Rough figures, taken from calculations and perturbed at random.

We report the approximate PBE0 association energy (positive means attraction) for (Mg_Hf–Sr_Hf)^{-2} formed from Mg_Hf^{0} + Sr_Hf^{-2} for the (Sr_Hf + Mg_Hf) complex in baddeleyite-type hafnium dioxide (remark: the host may rearrange around Mg_Hf–Sr_Hf(-2)) as 1.72 eV.
If you need the association energy (positive means attraction) for (Hf_Zr–Nb_Zr)^{-1} formed from Hf_Zr^{0} + Nb_Zr^{-1} for the (Nb_Zr + Hf_Zr) complex in monoclinic zirconium oxide (P21/c), approximate PBE0 gives -0.2 eV.
The association energy (positive means attraction) for (Bi_Ge–P_Ge)^{+2} formed from Bi_Ge^{+1} + P_Ge^{+1} that approximate r2SCAN assigns to the (P_Ge + Bi_Ge) complex in α-germanium is -0.22 eV.
With exchange and correlation described by approximate HSE06, the association energy (positive means attraction) for EF at the CBM for N on C's site next to O on C's site in 4H-SiC (P63mc) is 0.9 eV.
For the association energy (positive means attraction) for EF at the VBM for the (F_i + Fe_Ga) complex in hexagonal gallium mononitride (remark: Fe_Ga–F_i(+1) can rearrange into a lower defect; Fe_Ga–F_i can rearrange into a lower defect; F_i can rearrange into a lower defect), the approximate HSE06 value is -0.2 eV.
For In on Si's site next to interstitial Cu in diamond cubic Si (Fd-3m), the association energy (positive means attraction) for (In_Si–Cu_i)^{0} formed from In_Si^{-1} + Cu_i^{+1} expected from approximate r2SCAN is about 1.21 eV.
Question: For the (Cr_i + Ge_Si) complex in diamond cubic elemental silicon, what is the association energy (positive means attraction) for EF at the CBM in approximate HSE06? Answer: -0.2 eV.
The association energy (positive means attraction) for (Ge_Si–Fe_i)^{0} formed from Ge_Si^{0} + Fe_i^{0} that approximate r2SCAN assigns to the (Fe_i + Ge_Si) complex in elemental silicon-I is -0.17 eV.
In the case of the (Si_Y + Ca_Y) complex in cubic yttrium(III) oxide, the association energy (positive means attraction) for (Ca_Y–Si_Y)^{+1} formed from Ca_Y^{-1} + Si_Y^{+2} from approximate PBE0 is about 0.6 eV.
Based on approximate HSE06, the association energy (positive means attraction) for EF at the CBM for the (O_i + Si_C) complex in 4H-carborundum (P63mc) is estimated at about 0.05 eV.
Based on approximate HSE06, the association energy (positive means attraction) for EF at the CBM for the (H_i + P_Si) complex in zinc-blende carborundum is estimated at about 0.13 eV.
